Surrogate-model predictions for known or invented materials:

With ML-r2SCAN with HSE06 band edges, we obtain for F on O's site in CoTe2O5 (space group P21/c) (remark: further charges may be stable) a (-/0) defect level above the top of the valence band of 2.7 eV.

With ML-r2SCAN meta-GGA, we obtain for a-Si0.92Al0.08O1.04N0.61 (remark: a learned potential made the glass) a predicted gap with tail states of 3.8 eV.

Calculations on a-Nb2O5-SiO2-HfO2 (31 mol% SiO2 and 28.2 mol% HfO2, balance Nb2O5) with ML-r2SCAN+rVV10 (remark: a learned potential made the glass) yield a tensile modulus of 73 GPa.

With ML-HSE06 hybrid DFT, we obtain for a neutral oxygen-site vacancy in Mg3Al2O6 (space group I4/mmm, tetragonal) (O-rich conditions) a ΔEf of 6.4 eV.

With ML-r2SCAN+rVV10 with HSE06 band edges, we obtain for 1L HfS2 on a PtTe2 electrode (remark: this method failed a lab check) an electron Schottky barrier of 0.2 eV.

Calculations on the Ag2CdGeSe4(001) surface (space group I-42m, tetragonal) with ML-RPBE yield an adsorption energy of CO calculated with the RPBE functional of -0.1 eV.

With ML-r2SCAN meta-GGA, we obtain for a ZrIr2/6H-SiC (000-1) Schottky contact an interfacial energy per unit area (γ_int) of 1.2 J/m^2.

Calculations on a-Ge47Se38S15 with an ML model of a learned potential yield a density of 4.3 g/cm3.